ML estimates for real and hypothetical materials.

With ML-r2SCAN meta-GGA, we obtain for the (3 1 1) facet of Ta5V5Cr2 intermetallic (No. 12) a work function φ of 4.66 eV.